Read every value below as a machine-learned estimate of what the stated method would give, not as a calculation or measurement. Some random noise has been added.

The surrogate HSE06 functional places the binding energy (positive if they attract) (between neutral defects) for the Co-Ru pair (Co_Si–Ruᵢ) in zirconium silicate (I4₁/amd, No. 141) at 5.4 eV.
Surrogate r²SCAN predicts the dopant segregation energy (best interface site relative to the semiconductor interior, negative if the interface is preferred) for Pt at an interstitial site sitting between the Ti (hcp) film and the Si(001) surface (remark: an idealized interface) to be -2.7 eV.
We consider the Li_i defect at the interface of Si(001) with an overlayer of Ba (bcc) (remark: an idealized interface), for which the surrogate r²SCAN segregation energy (dopant energy at the best interface site minus that inside the semiconductor) is 0.2 eV.
The interface segregation energy (lowest-energy interface site minus semiconductor bulk site) for the Hf interstitial at the interface that Ge(001) forms with alpha-FeSi2 (remark: an idealized interface), according to surrogate r²SCAN, is -3.95 eV.
For a nearest-neighbor Bi(O)–Cl(i) pair in C-type O3Y2, we find the surrogate HSE06 binding energy of the complex for neutral defects (isolated defects minus complex) to be 2.1 eV.
Applied to interstitial Cr next to interstitial F in diamond cubic Si (Fd-3m), surrogate HSE06 gives the binding energy (positive if they attract) (between neutral defects) as 1.21 eV.
The relaxed work of separation (impurity left on the energetically preferred surface) for W(110)/TaN-terminated tungsten carbide-structured TaN(10-11) with 11.1 atoms/nm² of O between film and substrate (remark: this method has passed no lab check, and failed one on pairs that react), according to surrogate r2SCAN+rVV10, is about 2.05 J m⁻².
Note on boron incorporated on the copper sublattice adjacent to chromium at an interstitial site in cuprite cuprous oxide: E_bind for neutral pair from neutral constituents (energy released on pairing) with surrogate HSE06 is 2.5 eV.
Applied to a Si substitutional on N paired with a vanadium substitutional on Al in wurtzite AlN, surrogate HSE06 gives the E_b for neutral defects (positive means attraction) as 5.03 eV.
For the Sn(100)/YB6(111) stack with Cl at a dose of 2.6e14 cm^-2 between the layers (remark: not checked against measurements), we find the surrogate r²SCAN relaxed separation work to be about 0.3 J m⁻².
When a substitutional Cl impurity at the S site complexed with a substitutional Cl impurity at the S site in molybdenite (MoS2) (P6_3/mmc) is treated with surrogate HSE06, the Eb for neutral defects (> 0 is attractive) is about 0.40 eV.
Note that the surrogate HSE06 pair binding energy for neutral defects (energy cost of separating the pair) for substitutional Sr adjacent to substitutional Ta (SrSi–TaSi) in diamond cubic Si (Fd3̄m) is 3.4 eV.
The surrogate r²SCAN data give the work of separation (relaxed, with the impurity staying on whichever surface gives the lower energy) for the Ru(0001)/B-terminated HfB2(0001) stack with 13.5 atoms/nm² of B between the layers (remark: not checked against measurements) as about 3.26 J m⁻².
For a single H interstitial at the interface that Si(001) forms with Ta2AlC (remark: an idealized interface), the surrogate r²SCAN interfacial segregation energy (energy at the preferred interface site, taking the semiconductor interior as zero) is -1.3 eV.
The association energy (neutral defects, energy released on pairing) obtained with surrogate HSE06 for interstitial H next to an Ag dopant on a Si site in zinc blende SiGe (long-range-ordered alloy) is about 1.6 eV.
Surrogate r2SCAN+rVV10 work of adhesion (energy per area to part the interface into relaxed surfaces, leaving the impurity where the energy is lower) for a film of Cr(110) on NbB(111) with an amount of B equivalent to 0.80 ML at the interface (remark: this method has passed no lab check, and failed one on pairs that react): 4.3 J m⁻².
In surrogate HSE06, the complex binding energy (isolated defects minus complex) for neutral defects associated with Cl on Ge's site next to Sb on Ge's site in diamond-cubic Ge (Fd-3m) is about 1.5 eV.
